Learned estimates of DFT results:

We ran ML-r2SCAN+rVV10 on Pd13Te3(111) [Fd-3m]/CuInS2(101) [I-42d] (remark: this method failed a lab check) and found that its work of separation per unit area is 1.78 J m⁻².
When tetragonal V5Cr2Pd4Ru3 [P4/nmm] is calculated with ML-DFT (r2SCAN), the Drude plasma energy ħΩ_p is 3.00 eV.
When a neutral Zn vacancy in Hf2ZnC [Cmcm] (Zn-rich) is calculated with ML-DFT (r2SCAN), the defect formation energy is 1.96 eV.
We ran ML-DFT (r2SCAN) on the (110) surface of Ba2SiSb4 [I-42d] and found that its surface energy σ is 0.35 J m⁻².
We ran ML-DFT (r2SCAN) on monoclinic LiCa2Zn2Ga9Se18 [C2/c] and found that its modulus of rigidity (G) is 20.2 GPa.
We ran ML-r2SCAN+rVV10 on the (0001) surface of Cs2Bi6Te9 [P63/mcm] and found that its surface energy σ is 0.24 J m⁻².
When Ru(10-10) [P63/mmc]/GaGeTe(0001) [R-3m] is calculated with ML-r2SCAN+rVV10 (remark: this method failed a lab check), the work of separation per unit area is 1.50 J m⁻².
When Ca2AlAg4Ga3 [P-4m2] is calculated with ML-DFT (r2SCAN), the bulk modulus K is 69 GPa.
We ran an ML model of a learned potential on amorphous Se–S (76 at.% Se and 24 at.% S) and found that its dens. is 3.59 g/cm³.
We ran ML-r2SCAN with HSE06 band edges on 3C-SiC(100) with a ScNi overlayer (remark: this method failed a lab check) and found that its n-type SBH is 0.35 eV.
When tetragonal LiAuF4 [I4/mcm] is calculated with ML-DFT (r2SCAN), the ε_s is 5.60.
We ran ML-r2SCAN+rVV10 with HSE06 band edges on P63/mmc Hf(10-10) on Pmc21 ScAlN2(010) [wurtzite (10-10)] (remark: this method failed a lab check) and found that its n-type SBH is 1.56 eV.
When rhombohedral Hf3C [R-3m] is calculated with ML-DFT (r2SCAN), the bulk resistivity at room temperature is 57 μΩ·cm.
When a (211) slab of cubic ordered In0.25Al0.75Sb [P-43m] is calculated with ML-r2SCAN+rVV10, the surface energy σ is 0.83 J m⁻².
When monolayer BiOCl on RuO2(110) is calculated with ML-r2SCAN+rVV10 with HSE06 band edges (remark: this method failed a lab check), the n-type SBH is 0.52 eV.
When orthorhombic AuSiTe [Immm] is calculated with ML-DFT-PBEsol, the bulk resistivity at room temperature is 31.2 μΩ·cm.
We ran ML-DFT (r2SCAN) on Hf2Au on H-terminated diamond(111) and found that its interface energy is 0.63 J m⁻².
We ran ML-r2SCAN+rVV10 on Cd2BeTe3 [P31] (at 300 K) and found that its k_L (no isotope scattering) is 3.7 W/(m K).
We ran ML-DFT (r2SCAN) on monoclinic Ti5Ta2Nb4 [C2/m] and found that its modulus of rigidity (G) is 34.2 GPa.
We ran ML-r2SCAN+rVV10 on a (010) slab of triclinic AlSi2O5F [P-1] and found that its surface energy σ is 0.62 J m⁻².
When C2/m NbSb2(20-1) on I4/mmm Sr2TiO4(001), fit 2 is calculated with ML-r2SCAN+rVV10 with HSE06 band edges (remark: this method failed a lab check), the n-type SBH is 1.43 eV.
When orthorhombic LiBa3W5Ta3O21 [Cmc21] is calculated with ML-DFT (r2SCAN), the bulk modulus K is 171 GPa.
We ran ML-DFT (r2SCAN) on orthorhombic Pd48Zn6As [Pmm2] and found that its estimated E_g is 0.00 eV.
We ran ML-DFT (r2SCAN) on cubic Th3GeO8 [P-43m] (at 300 K) and found that its k_L (no isotope scattering) is 6.7 W/(m K).
When a (001) slab of tetragonal LaCdPO [P4/nmm] is calculated with ML-DFT (r2SCAN), the valence band maximum below the vacuum level is 4.54 eV.
We ran ML-r2SCAN with HSE06 band edges on a vacancy on the copper sublattice (V_Cu) in monoclinic Cu3PAgS3 [P21] (remark: further charges may be stable) and found that its acceptor level (0/-1) above E_v is 0.04 eV.
We ran ML-r2SCAN+rVV10 on PtIn2(111) [Fm-3m]/ZnSb2O6(101) [P42/mnm] (remark: this method failed a lab check) and found that its work of separation per unit area is 1.44 J m⁻².
When a (021) slab of orthorhombic Fe5Sn [Cmmm] is calculated with ML-r2SCAN+rVV10, the work function Φ is 4.14 eV.
When monoclinic EuMgCd8Cu16Pb2O38 [C2/m] is calculated with ML-r2SCAN+U, the estimated E_g is 0.00 eV.
We ran ML-r2SCAN, from the Fermi surface on tetragonal Cu2CoAl8 [P4/mmm] and found that its mean plasma energy ħω_p is 5.58 eV.
When monoclinic BeWO4 [P2/c] is calculated with ML-DFT (r2SCAN), the estimated E_g is 3.43 eV.
When a dilute Rh dopant in bcc Mo is calculated with ML-DFT (r2SCAN), the E_sol relative to the pure solute element is 0.60 eV.